monoclinic NbRbTeCl4 (P21/c) / ML-r2SCAN / high-frequency dielectric constant ε_∞ (r2SCAN) 4.27
Zr in Al at 650 K / ML-r2SCAN / grain-boundary segregation free energy ΔG_seg -0.43 eV
4H-SiC(0001) covered by NbAu2 / ML-r2SCAN / specific interface energy γ_i 1.75 J/m^2
cubic V2Zn3O8(210) surface (P4332), from the bulk band edges / ML-HSE06 / ionization potential (IP) 8.75 eV
monoclinic Al2Ba2Si3 (C2/m) / ML-r2SCAN / incompressibility 49.0 GPa
amorphous SnZrInOx (Sn:Zr:In = 79:11:10) / ML-r²SCAN with HSE06's shift (remark: a learned potential made the glass; this method failed a lab check) / estimated optical band gap (Tauc) 2.57 eV
trigonal MgSr2BaGe2O8 (P-3m1), single Ba ↔ Sr site swap, charge: 0 / ML-r2SCAN / site-exchange energy for two neighboring atoms 0.60 eV
bcc Ta, single silicon impurity atom / ML-r2SCAN / dissolution energy from the elemental solute -0.68 eV
hexagonal ZnS (P63mc), point defect Br_{S} / ML-r²SCAN with HSE06 band edges (remark: further charges may be stable) / ε(0/+) − E_v 3.39 eV
tetragonal GaLa4(110) surface (I4/m) / ML-r2SCAN / work function 2.73 eV
Pm-3m TiRe(110) on C2/m Gd3BiO3(100) / ML-r²SCAN+rVV10 (remark: this method failed a lab check) / W_sep 2.30 J/m^2
pyrochlore Sn2La2O7 / ML-TASK / estimated bandgap 4.46 eV
amorphous Ta–Ni–Si (75 at.% Ta, 11 at.% Ni and 14 at.% Si) / ML-r2SCAN (remark: a learned potential made the glass) / material density 14.58 g/cm^3
a-ZrO2–Nb3Cu interface / ML-r2SCAN (remark: a learned potential made the glass; this method failed a lab check) / metal gate effective work function 3.95 eV
TiSi2(010) [Cmcm]/PbFCl-type NdOCl(001) interface / ML-r²SCAN+rVV10 (remark: this method failed a lab check) / W_sep 0.71 J/m^2
scotlandite (PbSO3) / ML-r2SCAN / hole effective mass 1.64 m₀
Mg8Y2Cu (P4/nmm) / ML-r2SCAN / Drude plasma energy ħΩ_p 3.98 eV
Sr10O(PO4)6 (P3) / ML-r2SCAN / electron band mass 0.64 m₀
ZnMgS (Zn fraction 0.0625)/P0.9375Ge0.0625 heterojunction on a (001) Si0.75Ge0.25 substrate / ML-HSE06 with spin–orbit coupling (remark: this method failed a lab check) / E_v(first layer) - E_v(second layer) -1.90 eV
tetragonal Ni3Ga (I4/mmm) / ML-r2SCAN / shear elastic modulus 87 GPa
hexagonal AuSrP (P63/mmc) / ML-r²SCAN+rVV10 / ΔE_f -1.06 eV per atom
Si(110) covered by V3Pt / ML-r²SCAN with HSE06 band edges (remark: this method failed a lab check) / n-type SBH 0.53 eV
amorphous SiBN (atomic ratio Si:B:N = 3:52:45, mass density 3.114 g cm⁻³) / ML-r²SCAN+rVV10 (remark: a learned potential made the glass) / elastic modulus (E) 509 GPa
Y6MnGe2S14 (P3), Mn vacancy, in the growth that favours it most / ML-r²SCAN+rVV10 with HSE06 band edges (remark: further charges may be stable) / E_form (E_F at midgap) 0.37 eV